Task: estimate the ML-DFT (r2SCAN) result for the Va$_{\mathrm{N}}$ (q = 0) defect in SnInSr$_2$N [No. 11] (N-rich conditions).
Answer: ΔE$_f$ 1.43 eV

Q: What does ML-DFT (r2SCAN) give for the Va$_{\mathrm{Gd}}$ (q = 0) defect in ZnGdCsO$_3$ [No. 63] (Gd-rich conditions)?
A: The ΔE$_f$ is 12.45 eV.

Q: What does ML-DFT (r2SCAN) give for the Va$_{\mathrm{Zr}}$ (q = 0) defect in Zr$_4$Se$_5$S [No. 12] (Zr-rich conditions)?
A: The ΔE$_f$ is 2.11 eV.

Task: estimate the ML-DFT (r2SCAN) result for a neutral C vacancy in Ti2V2C3 [C2/m] (C-rich).
Answer: ΔE$_f$ 2.21 eV

Task: estimate the ML-DFT (r2SCAN) result for the Va$_{\mathrm{Mg}}$ (q = 0) defect in In$_4$Mg$_3$K [No. 123] (Mg-rich conditions).
Answer: ΔE$_f$ 0.66 eV

Q: What does ML-DFT (r2SCAN) give for a neutral Ge vacancy in Ga2GeC [P63/mmc] (Ge-rich)?
A: The ΔE$_f$ is 0.55 eV.

Q: What does ML-DFT (r2SCAN) give for the Va$_{\mathrm{O}}$ (q = 0) defect in MoY$_8$Si$_7$O$_{28}$ [No. 8] (O-rich conditions)?
A: The ΔE$_f$ is 5.51 eV.

Q: What does ML-r²SCAN+U give for the Va$_{\mathrm{O}}$ (q = 0) defect in Ca$_{10}$Cr$_4$O$_{25}$P$_2$ [No. 1] (O-rich conditions)?
A: The ΔE$_f$ is 1.96 eV.

Q: What does ML-DFT (r2SCAN) give for a neutral N vacancy in Ta3MoN4 [I-43m] (N-rich)?
A: The ΔE$_f$ is 0.77 eV.

Q: What does ML-r²SCAN+rVV10 give for the Va$_{\mathrm{Ag}}$ (q = 0) defect in MgAg$_2$SiSe$_4$ [No. 121] (Ag-rich conditions)?
A: The ΔE$_f$ is 0.40 eV.

Task: estimate the ML-DFT (r2SCAN) result for the Va$_{\mathrm{N}}$ (q = 0) defect in GeTa$_5$N$_4$ [No. 187] (N-rich conditions).
Answer: ΔE$_f$ 2.01 eV

Task: estimate the ML-DFT (r2SCAN) result for the Va$_{\mathrm{Na}}$ (q = 0) defect in Na$_2$PdV [No. 139] (Na-rich conditions).
Answer: ΔE$_f$ 0.58 eV